Formula & Space group & Theory & Remark & Highest zone-center phonon frequency [cm-1] \\
\hline
Lu2ScMnV2F12 & P-1 & ML-r²SCAN+U & without LO-TO splitting & 523 \\